Predictions of a model fitted to DFT for possibly hypothetical materials.

Q: What does ML-r²SCAN+rVV10 with HSE06 band edges give for rhombohedral MoS₂(0001) with a RuAl(110) overlayer (remark: this method failed a lab check)?
A: The hole barrier is 0.75 eV.

Task: estimate the ML-r²SCAN+rVV10 with HSE06 band edges result for Pm-3m MgAg(111) on P-4m2 AlInAs2(100) [zincblende (110)] (remark: this method failed a lab check).
Answer: hole barrier 0.74 eV

Task: estimate the ML-r²SCAN+rVV10 with HSE06 band edges result for Sr₂TiO₄(001) with a Ti₂AlN(0001) overlayer (remark: this method failed a lab check).
Answer: hole barrier 3.66 eV

Q: What does ML-r²SCAN+rVV10 with HSE06 band edges give for Fm-3m Ag(111) on Fm-3m PbSe(110) (remark: this method failed a lab check)?
A: The hole barrier is 0.55 eV.

Task: estimate the ML-r²SCAN+rVV10 with HSE06 band edges result for KAgO(110) with a TiAl₃(112) overlayer (remark: this method failed a lab check).
Answer: hole barrier 2.56 eV

Q: What does ML-r²SCAN+rVV10 with HSE06 band edges give for Si₃Ge(110) [diamond structure (100)] with an InTe(111) overlayer, lattice match 2 (remark: this method failed a lab check)?
A: The hole barrier is 0.31 eV.

Q: What does ML-r²SCAN+rVV10 with HSE06 band edges give for SiC(110) (F4̄3m) with a Rh(100) overlayer (remark: this method failed a lab check)?
A: The hole barrier is 1.38 eV.

Task: estimate the ML-r²SCAN+rVV10 with HSE06 band edges result for B(101̄1) with a FeRh(110) overlayer (remark: this method failed a lab check).
Answer: hole barrier 0.39 eV

Q: What does ML-r²SCAN+rVV10 with HSE06 band edges give for Bi₂Te₃(0001) with a HoMg(100) overlayer (remark: this method failed a lab check; 4f levels left out)?
A: The hole barrier is 0.71 eV.

Q: What does ML-r²SCAN+rVV10 with HSE06 band edges give for PbS(100) with a ThTe(110) overlayer (remark: this method failed a lab check)?
A: The hole barrier is 0.72 eV.

Task: estimate the ML-r²SCAN+rVV10 with HSE06 band edges result for LaTaO₄(100) with a Rh(100) overlayer (remark: this method failed a lab check).
Answer: hole barrier 3.65 eV

Q: What does ML-r²SCAN+rVV10 with HSE06 band edges give for BaCl₂(001) with a PdTe(101̄0) overlayer (remark: this method failed a lab check)?
A: The hole barrier is 2.44 eV.

Q: What does ML-r²SCAN+rVV10 with HSE06 band edges give for Zn₂SnO₄(101) [spinel (111)] with a Sc₂C(0001) overlayer (remark: this method failed a lab check)?
A: The hole barrier is 3.31 eV.

Task: estimate the ML-r²SCAN+rVV10 with HSE06 band edges result for P6/mmm SrPd5(10-10) on Pbcm PbO(100) (remark: this method failed a lab check).
Answer: hole barrier 2.02 eV

Q: What does ML-r²SCAN+rVV10 with HSE06 band edges give for Fd-3m YRh2(110) on R-3m RbLaO2(0001) (remark: this method failed a lab check)?
A: The hole barrier is 1.26 eV.

Task: estimate the ML-r²SCAN+rVV10 with HSE06 band edges result for AlGaN₂(110) [wurtzite (10-10)] with a LaGa₂(0001) overlayer (remark: this method failed a lab check).
Answer: hole barrier 2.59 eV

Q: What does ML-r²SCAN+rVV10 with HSE06 band edges give for LaP(100) with a CoGa(110) overlayer (remark: this method failed a lab check)?
A: The hole barrier is 0.51 eV.

Task: estimate the ML-r²SCAN+rVV10 with HSE06 band edges result for CuBSe₂(110) with a TiSe(101̄0) overlayer (remark: this method failed a lab check).
Answer: hole barrier 1.02 eV

Task: estimate the ML-r²SCAN+rVV10 with HSE06 band edges result for Im-3m W(110) on P-421m AgYTe2(001) (remark: this method failed a lab check).
Answer: hole barrier 0.94 eV

Q: What does ML-r²SCAN+rVV10 with HSE06 band edges give for Ba₃V₂O₈(011̄2) with an Au(110) overlayer (remark: this method failed a lab check)?
A: The hole barrier is 3.33 eV.

Task: estimate the ML-r²SCAN+rVV10 with HSE06 band edges result for BiF₃(100) with an YH₂(111) overlayer (remark: this method failed a lab check).
Answer: hole barrier 4.64 eV

Task: estimate the ML-r²SCAN+rVV10 with HSE06 band edges result for Pm-3m SmRh(100) on Cmm2 V2MoO8(010) (remark: this method failed a lab check; 4f levels left out).
Answer: hole barrier 2.21 eV

Q: What does ML-r²SCAN+rVV10 with HSE06 band edges give for HfO₂(010) (Pbca) with a CaAg(001) overlayer (remark: this method failed a lab check)?
A: The hole barrier is 4.87 eV.

Q: What does ML-r²SCAN+rVV10 with HSE06 band edges give for GeSe(100) with a Sn(100) overlayer (remark: this method failed a lab check)?
A: The hole barrier is 0.64 eV.

Task: estimate the ML-r²SCAN+rVV10 with HSE06 band edges result for I4/mcm Ta5Si3(101) on I-42d ZnSnSb2(110) (remark: this method failed a lab check).
Answer: hole barrier 0.06 eV

Task: estimate the ML-r²SCAN+rVV10 with HSE06 band edges result for rhombohedral BaTiO₃(112̄0) with a Ti₅Si₄(100) overlayer (remark: this method failed a lab check).
Answer: hole barrier 3.43 eV

Q: What does ML-r²SCAN+rVV10 with HSE06 band edges give for Fm-3m Al(110) on F-43m BeS(110) (remark: this method failed a lab check)?
A: The hole barrier is 2.66 eV.

Q: What does ML-r²SCAN+rVV10 with HSE06 band edges give for C-type Pr₂O₃(110) with a CrB(111) overlayer (remark: this method failed a lab check; 4f levels left out)?
A: The hole barrier is 3.28 eV.

Q: What does ML-r²SCAN+rVV10 with HSE06 band edges give for CaO₂(001) with a PtCoO₂(011̄2) overlayer (remark: this method failed a lab check)?
A: The hole barrier is 1.58 eV.

Q: What does ML-r²SCAN+rVV10 with HSE06 band edges give for ZrS₂(0001) with a ZrSiS(001) overlayer (remark: this method failed a lab check)?
A: The hole barrier is 1.44 eV.

Task: estimate the ML-r²SCAN+rVV10 with HSE06 band edges result for Cu₂CdSiTe₄(110) with a hexagonal NbN(101̄1) overlayer (remark: this method failed a lab check).
Answer: hole barrier 0.52 eV

Q: What does ML-r²SCAN+rVV10 with HSE06 band edges give for P6/mmm YSi2(10-11) on Pmn21 AgCd2GaS4(100) (remark: this method failed a lab check)?
A: The hole barrier is 1.76 eV.